Ba₃Te₂P [P6̄2m, #189] by ML-G0W0 with spin-orbit coupling → estimated bandgap 1.93 eV
TlAgMg2Te4 [Pmn21] by ML-QSGW → estimated bandgap 1.92 eV
Al₂BaO₄ [Pnma, #62] by ML-GW (G₀W₀@r2SCAN) → estimated bandgap 6.11 eV
KNbNiP3 [P21/m] by ML-HSE → estimated bandgap 0.00 eV
TaAg₃O₄ [P4₁22, #91] by ML-DD-r2SCANH with spin-orbit coupling → estimated bandgap 2.62 eV
AgHo₅O₈ [Pba2, #32] by ML-HSE (remark: 4f levels left out) → estimated bandgap 3.77 eV
Li₂SrO₂ [I4/mmm, #139] by ML-HSE → estimated bandgap 5.29 eV
MnMgSe₂ [P4̄m2, #115] by ML-HSE → estimated bandgap 3.46 eV